ML estimates for possibly hypothetical materials (not simulated directly):

ML-DFT-r2SCAN run on yttrium scandium gallium nitride Y4Sc6Ga5N15 in Pc, neutral vacant nitrogen site finished: net moment change per monovacancy (ΔM_vac) = 0.345 μ_B
ML-r²SCAN+rVV10 run on SiTeS in P21/c finished: electron density-of-states effective mass = 1.52 m_0
ML-DFT-r2SCAN run on Mg2AlSn in P4/mmm finished: absorptance averaged over the solar spectrum in the opaque limit = 23.5 %
ML-DFT-r2SCAN run on Mg4GeSi in R-3m, at 300 K finished: coherences' conductivity κC as a percentage of total lattice thermal conductivity = 3.5
ML-r²SCAN+SOC run on Cs3SrB9H26 in Fdd2 finished: magnitude of the valence-band spin splitting = 0.11 meV
ML-DFT-r2SCAN run on Ba4SrCa2MgMn2 in P4/mmm finished: density of electronic states at εF = 0.82 per eV per atom
ML-DFT-r2SCAN run on Ta5MnCrGa5 intermetallic in Cm finished: D_calc = 12.1 g/cm3
ML-DFT-r2SCAN run on strontium gold fluoride SrAuF6 in C2/m finished: vibrational free energy F_vib at T = 1000 K = -324 meV/atom